Ru₁₈Ti₂Sc₁₆Hf₉N₈ in #99
functional: ML-DFT (r2SCAN)
K0: 187 GPa

W₂Rh₃CoAl₅La₄ in #99
functional: ML-DFT (r2SCAN)
K0: 84 GPa

Ru₄Sc₅Ge in #123
functional: ML-DFT (r2SCAN)
K0: 135 GPa

Ti4Au3Sn2 in C2/m
functional: ML-DFT (r2SCAN)
K0: 122 GPa